At the ML-r²SCAN+rVV10 level, Rb2LiNbSe4 (Fddd) (at 300 K) shows a tunnelling percent of conductivity of 28.8.

According to ML-r²SCAN, the (101̄0) surface plane of hexagonal La₃MoO₆(BO₃) (P6₃, #173) has a filled surface states above valence top of 0.482 eV.

According to ML-r²SCAN + SOC, AuScSeCl2 (Cmcm) has a conduction spin splitting of 0.0 meV.

According to ML-r²SCAN, Ta7NbMo8C16 (P-62m) has a largest atomic moment of 0.224 μB.